Machine-learning estimates, not calculations

According to estimated r2SCAN+rVV10, Ba3SnO(100)/YRh2(100) has a work of interfacial separation of 2.49 J/m².
According to estimated r2SCAN+rVV10, PtSe2(0001)/SrMg2N2(0001) (remark: this method failed a lab check: work of separation) has a work of interfacial separation of 0.81 J/m².
According to estimated r2SCAN+rVV10, Fm-3m KBr(100) on I41/amd HfSiO4(110) has a work of interfacial separation of 0.3 J/m².
At the estimated r2SCAN+rVV10 level, TiSi2(010) [Fddd]/ThN(111) shows a work of interfacial separation of 2.75 J/m².
At the estimated r2SCAN+rVV10 level, Zr5Si3(10-10)/LaRh2(110) shows a work of interfacial separation of 4.63 J/m².
At the estimated r2SCAN+rVV10 level, MoC(11-20)/InGaP2(100) [zincblende (110)] (remark: this method failed a lab check: work of separation) shows a work of interfacial separation of 2.2 J/m².
At the estimated r2SCAN+rVV10 level, Ti5Te4(100)/Li2CeP2(0001) (remark: this method failed a lab check: work of separation) shows a work of interfacial separation of 0.27 J/m².
At the estimated r2SCAN+rVV10 level, Pt(111)/La2Pd2O5(110) (remark: this method failed a lab check: work of separation) shows a work of interfacial separation of 1.95 J/m².
At the estimated r2SCAN+rVV10 level, tetragonal YSi2(001)/ZrW2(111) shows a work of interfacial separation of 4.41 J/m².
At the estimated r2SCAN+rVV10 level, an Ag(111) coating on MgGa2O4(001) (remark: this method failed a lab check: a work of adhesion's change between two substrates) shows a work of separation (WoS) of 0.64 J/m².
According to estimated r2SCAN+rVV10, TeO2(110)/YI3(0001) has a work of interfacial separation of 0.21 J/m².
At the estimated r2SCAN+rVV10 level, Pm-3m Cu3Au(100) on R-3m B6As(10-11) (remark: this method failed a lab check: work of separation) shows a work of interfacial separation of 3.24 J/m².
According to estimated r2SCAN+rVV10, Cr5B3(112)/Ti5Si3(0001) has a work of interfacial separation of 4.5 J/m².
According to estimated r2SCAN+rVV10, Cd(0001)/NdAlO3(10-11) (remark: this method failed a lab check: work of separation) has a work of interfacial separation of 0.61 J/m².
At the estimated r2SCAN+rVV10 level, AlAs(100)/Ge(100) shows a work of interfacial separation of 1.81 J/m².
At the estimated r2SCAN+rVV10 level, ZrW2(110)/LiBr(110) (remark: this method failed a lab check: work of separation) shows a work of interfacial separation of 1.04 J/m².
At the estimated r2SCAN+rVV10 level, a Mg(0001) coating on graphite-structured C(0001) (remark: this method failed its lab check) shows a work of separation (WoS) of 0.27 J/m².
At the estimated r2SCAN+rVV10 level, InGaN2(010) [wurtzite (10-10)]/LaRhO3(110) shows a work of interfacial separation of 2.06 J/m².
According to estimated r2SCAN+rVV10, Fm-3m CoSi2(110) on P21/c Ca3WO6(001) (remark: this method failed a lab check: work of separation) has a work of interfacial separation of 1.48 J/m².
According to estimated r2SCAN+rVV10, P63/mmc Nb2AlC(0001) on P6322 CaTa4O11(11-20) (remark: this method failed a lab check: work of separation) has a work of interfacial separation of 2.42 J/m².
At the estimated r2SCAN+rVV10 level, P63/mmc TiSe(10-10) on Pm-3m LuPd(100) shows a work of interfacial separation of 2.23 J/m².
At the estimated r2SCAN+rVV10 level, YIr2(111)/HgCdTe2(100) [zincblende (110)] (remark: this method failed a lab check: work of separation) shows a work of interfacial separation of 2.2 J/m².
At the estimated r2SCAN+rVV10 level, CsH(100)/BaAgP(10-10) shows a work of interfacial separation of 0.73 J/m².
According to estimated r2SCAN+rVV10, YGa2(11-20)/ZnTe(111)B (remark: this method failed a lab check: work of separation) has a work of interfacial separation of 1.12 J/m².